Machine-learning estimates

ML-r²SCAN with HSE06 band edges gives the Nb3Au2/ZnO(0001) interface (remark: this method failed a lab check) an Ec − EF at the interface of -0.69 eV.

ML-r²SCAN with HSE06 band edges predicts that the CuSe2/H-terminated diamond(111) interface (remark: this method failed a lab check) has an Ec − EF at the interface of 4.83 eV.